ML-r²SCAN with HSE06 band edges predicts that GaSb(001) with a Pt₃Ga overlayer (remark: this method failed a lab check) has an n-type SBH of 0.5 eV. ML-r²SCAN+rVV10 gives Cs1 H1 Hf20 Te8 in P6̄2c an estimated band gap E_g of 0.0 eV. ML-HSE06 with spin–orbit coupling gives the In₀.₁₈₇₅Al₀.₆₈₇₅Ga₀.₁₂₅N/CdZnO (Cd fraction 0.25) interface on GaN(0001) (remark: this method failed a lab check) a CBO (Cd₀.₂₅Zn₀.₇₅O − In₀.₁₈₇₅Al₀.₆₈₇₅Ga₀.₁₂₅N) of -1.1 eV. ML-HSE predicts that Cs4 Dy3 Gd1 O12 Zn4 in Pmmm has an optical permittivity ε_opt of 3.6. ML-r²SCAN predicts that CdSe(0001) with a Ru₂B₃ overlayer has an interfacial energy of 1.3 J/m². ML-r²SCAN+rVV10 gives the (230) surface of Ti3NbSeS7 in Pmn21 an E_surf of 0.3 J/m². ML-r²SCAN+rVV10 predicts that In₉Ge₅₉Se₃₂ glass (at.%) (remark: a learned potential made the glass) has a formation energy E_f of -0.1 eV atom⁻¹. ML-r²SCAN+rVV10 gives monoclinic Ta₂O₅(100) grown on cubic Ge(111) (remark: this method failed a lab check) an ideal work of separation (W_sep) of 0.8 J/m². ML-r²SCAN+rVV10 gives CuAu(101) on top of BeAl₂O₄(100) (remark: this method failed a lab check) a separation work of 1.4 J/m². ML-r²SCAN gives Ba1 F6 Hf1 in R3̄m a CBM effective mass of 1.8 mₑ. ML-r²SCAN gives a crystalline Ru₃Ga gate electrode on amorphous Al₂O₃, with 4.5 interfacial O atoms per nm² (remark: a learned potential made the glass) a W_sep (unrelaxed) of 1.6 J/m². ML-r²SCAN with HSE06 band edges gives c-BN(001) with a NbH₂ overlayer (remark: this method failed a lab check) an n-type SBH of 3.0 eV. an ML model of a dielectric-dependent hybrid with spin–orbit coupling predicts that the PbHfO₃/BaZrO₃ interface on BaSnO₃(001) (remark: this method failed a lab check) has a VBO (PbHfO₃ − BaZrO₃) of 1.1 eV. ML-r²SCAN+rVV10 gives Ti₀.₄Si₀.₃₂Mg₀.₂₈O₁.₀₅N₀.₄₅ glass (remark: a learned potential made the glass) a Young's modulus of 133 GPa. ML-r²SCAN gives a (2 0 1)-oriented Co1 Ge2 Ta2 surface in P4/mbm an E_surf of 1.5 J/m². ML-HSE gives interstitial Cd in Cd3In4Se9 in C2 (remark: further charges may be stable) a (+/0) thermodynamic transition level above the valence band edge of 1.7 eV. ML-r²SCAN+rVV10 predicts that AgMg(110) on Na2O(111) (antifluorite structure) (remark: this method failed a lab check) has a separation work of 0.4 J/m². ML-r²SCAN+rVV10 gives wurtz-kesterite Ag₂ZnSiS₄(010) grown on tetragonal GeO₂(110) (remark: this method failed a lab check) an ideal work of separation (W_sep) of 0.6 J/m². ML-r²SCAN gives a (1 0 0)-oriented Al3 Ga1 Si5 surface in P4̄3m an E_surf of 1.1 J/m². an ML model of a dielectric-dependent hybrid with spin–orbit coupling gives the β-Al₀.₇₅In₀.₂₅GaO₃/β-(Al₀.₇₅In₀.₂₅)₂O₃ interface on β-Ga₂O₃(001) (remark: this method failed a lab check) a CBO (β-Al₁.₅In₀.₅O₃ − β-Al₀.₇₅In₀.₂₅GaO₃) of 0.4 eV. ML-r²SCAN+rVV10 predicts that K2Zr3SnTe4Se4 in P2/c has a bulk elastic modulus of 27 GPa. ML-DD-RSH-CAM gives an O vacancy defect in N2 O6 Zn1 in Pa3̄ (remark: further charges may be stable) a (0/-) thermodynamic transition level above the valence band edge of 6.7 eV. ML-r²SCAN with HSE06 band edges gives a Se dopant on an As site in As1 Bi1 Ir2 Ti2 in Pm (remark: further charges may be stable) a (+/0) thermodynamic transition level above the valence band edge of 1.2 eV. ML-r²SCAN+rVV10 with HSE06 band edges predicts that F-43m ZnS(110) on P63mc InN(10-10) has a VBO (ZnS − InN) of -0.2 eV. ML-r²SCAN predicts that Sr3Mg7Co3RuN10 in P-1 has an estimated band gap E_g of 0.2 eV. ML-r²SCAN+U predicts that Fe2 Ge1 O7 Sr2 in P2₁2₁2₁ has a G-modulus of 37 GPa. ML-r²SCAN with HSE06 band edges gives a B dopant on a Mg site in Hf2 Mg1 O5 in Cmcm (remark: further charges may be stable) a (0/-) thermodynamic transition level above the valence band edge of 5.6 eV. ML-r²SCAN on a learned potential's paths predicts that migration of the Ni vacancy in Ag1 Ni1 P1 in P4/nmm (path: the easiest) has an E_mig of 1.0 eV. ML-r²SCAN gives Ca2 Pt8 Y28 Zn27 in Pm a G-modulus of 33 GPa. ML-r²SCAN+rVV10 predicts that amorphous Nb63Cr37 oxide (remark: a learned potential made the glass) has a density of 4.2 g/cc. ML-r²SCAN gives the (0001) surface of Ba12Cu7Sn in P-3m1 an E_surf of 0.3 J/m². ML-r²SCAN predicts that a (0 1 0)-oriented Al1 C1 Mo1 surface in Cmcm has a work function of 3.6 eV.